{"formula": "rhombohedral BaSr3MnZn3Sn19", "sg": "R3m, no. 160", "xc": "ML-r2SCAN+rVV10", "shear modulus of elasticity [GPa]": 19.2}
{"formula": "ML MoSSe (Se side down) in contact with In (101)", "xc": "ML-r2SCAN+rVV10 with HSE06 band edges", "remark": "this method failed a lab check", "electron barrier height [eV]": 0.55}